Estimates, from a fitted model

For each compound: ML-estimated C11 [GPa]; ML-estimated melting point T_m [K]; ML-estimated shear modulus [GPa]; ML-estimated hardness [GPa]
Mg$_{2}$Ni$_{0.94}$Rh$_{0.06}$ = 110 992 31.7 4.3
SrCd$_{4}$Se$_{5}$ = 75 1396 17.8 1.1
KFeF$_{2.91}$Cl$_{0.09}$ = 120 1159 30.0 1.9
Al$_{0.68}$Sn$_{0.12}$Co$_{6.32}$W$_{0.88}$ = 280 1525 95 5.2
Au$_{0.3}$Nb$_{0.7}$ = 280 1840 56 4.0
fluorine = 6.3 78.0 3.52 0.52
P4/nmm BrClSr = 62 1032 15.8 0.47
Si$_{3}$Fe$_{2}$ = 330 1550 124 12
MgBrF = 100 1129 23.9 1.6
TiY = 100 1590 28.7 1.2
ordered Al$_{0.5}$In$_{0.5}$ = 74 584 12.9 0.65
ScFeF$_{5}$ = 160 1337 36.0 3.5
I4/mmm CaRu$_{2}$Si$_{2}$ = 220 1870 67 7.6
Heusler TiSnRh$_{2}$ = 260 1977 76 7.0
Pr$_{21}$Fe$_{8}$In$_{7}$C$_{12}$ = 120 1401 39.0 5.2
R-3 BaCdRe$_{2}$O$_{6}$ = 250 1654 54 7.8
LaOs$_{4}$Si$_{12}$ = 310 1939 109 11
Im-3m V$_{0.2}$Li$_{0.8}$ = 27 611 7.1 0.33
CoRh3 = 350 1823 124 1.5
RbBr$_{0.94}$Cl$_{0.06}$ = 33 932 6.6 0.08
CaNiO$_{2}$ = 240 2080 76 6.8
SiAg = 140 952 37.9 3.6
Mn$_{1.2}$Sn$_{2.8}$ = 100 864 35.3 2.4
LaFeZn$_{4}$ = 120 1124 36.6 4.3